Estimates, from a fitted model

# ML-estimated fundamental gap [eV]; ML-estimated Debye temperature [kelvins]
Si0.34Ge0.66 = 1.01 428
monoclinic Ba2O2Sb2Se3 (P2_1/c) = 1.82 194
MgPt2O6 = 1.71 442
CsNd0.05Sm0.95GeSe4 = 2.25 163
hexagonal Zn0.98Fe0.02O (P6_3mc) = 3.29 422
Cd0.5Hg0.5Te = 0.38 144
Co0.23Zn0.77Cr2O4 = 2.90 573
Ti4Sr2O9F2 = 3.11 488
Ga2Ag3P3 = 1.01 261
BiNaSrSe3 = 1.14 197
NaHoSe1.94Te0.06 = 2.91 244
Al7Sb3P4 = 1.79 382
BaSc1.8Y0.2S4 = 2.32 338
Hg0.68Zn0.32Te = 0.32 155
CrCeClO4 = 1.98 296
Ag2TeSe4 = 1.24 145
BN0.9As0.1 = 4.33 1076
Na2SWO6 = 4.38 308
In12TaZrAs12P3 = 0.81 234
Ge0.18Sn0.82S = 1.28 222
Ge0.6Pb0.4Se = 0.81 175
BaP2SO8 = 7.60 339
orthorhombic InKS2O6 (Pnma) = 4.87 285
Sm5S8 = 2.70 304
HgAg2GeTe4 = 0.39 151
In0.57Ga0.43AgTe2 = 1.12 168
Nb3Sr2KO10 = 3.36 436
AgScTe2 = 0.79 184
Cu7GeTe5Br = 0.90 204
K1.9Na0.1SrTa2O7 = 3.82 425
SnFI = 2.81 131
TlSnHgS4 = 2.15 157